Machine-learning estimates, not calculations

cubic MgPd(100) on half-Heusler ThNiSn(110) by surrogate r2SCAN+rVV10 (remark: this method failed a lab check: work of separation) -> work of interfacial separation 2.97 J/m^2
tetragonal HfH₂(101) on hexagonal AuSn(0001) by surrogate r2SCAN+rVV10 -> work of interfacial separation 2 J/m^2
Fd-3m MgIn2S4(100) on R-3m NaLuS2(10-14) by surrogate r2SCAN+rVV10 -> work of interfacial separation 0.48 J/m^2
P6/mmm SrPd5(10-10) on Cmcm Ca3VN3(001) by surrogate r2SCAN+rVV10 (remark: this method failed a lab check: work of separation) -> work of interfacial separation 2.83 J/m^2
α-Li₃N(10-10) on cubic GaAs(111)A by surrogate r2SCAN+rVV10 -> work of interfacial separation 1.32 J/m^2
tetragonal Sn(100) on cubic CaSe(100) by surrogate r2SCAN+rVV10 (remark: this method failed a lab check: work of separation) -> work of interfacial separation 0.45 J/m^2
cubic La(111) on cubic KBr(100) by surrogate r2SCAN+rVV10 (remark: this method failed a lab check: work of separation) -> work of interfacial separation 0.38 J/m^2
cubic Ca(100) on cubic Pd₃Sn(110) by surrogate r2SCAN+rVV10 -> work of interfacial separation 3.09 J/m^2
tetragonal TiSb₂(112) on hexagonal InN(11-20) by surrogate r2SCAN+rVV10 (remark: this method failed a lab check: work of separation) -> work of interfacial separation 1.85 J/m^2
NaTaO₃(120)/CuZn(110) interface by surrogate r2SCAN+rVV10 (remark: this method failed a lab check: a work of adhesion's change between two substrates) -> work of separation (WoS) 0.55 J/m^2
monoclinic LaTaO₄(100) on cubic Cu₃TaS₄(110) by surrogate r2SCAN+rVV10 -> work of interfacial separation 0.91 J/m^2
fcc Pt(111) on orthorhombic MgGeN₂(100) by surrogate r2SCAN+rVV10 (remark: this method failed a lab check: work of separation) -> work of interfacial separation 2.51 J/m^2